Compound & Symmetry & Theory & Daylight transmittance of a 10 nm film [%] \\
\hline
Ir$_{4}$O & I4/m, No. 87 & ML-r2SCAN & 11.8 \\
La2Rh5SiB2 & P4/mbm & ML-r2SCAN & 27.4 \\